Neural-network predictions for materials that may not exist

When V6PtSb (211) in Pm-3 is calculated with ML-r2SCAN, the adsorption energy of O by r2SCAN is -3.03 eV.
We ran ML-r2SCAN on Y6CuAg5 (012) in Immm and found that its adsorption energy of O by r2SCAN is -3.09 eV.
When NiPt4Ge (100) in P4/nmm is calculated with ML-r2SCAN, the adsorption energy of Cl by r2SCAN is -1.10 eV.
When HoZr4Zn2 (110) in I4/mmm is calculated with ML-RPBE, the adsorption energy of H by RPBE is -0.95 eV.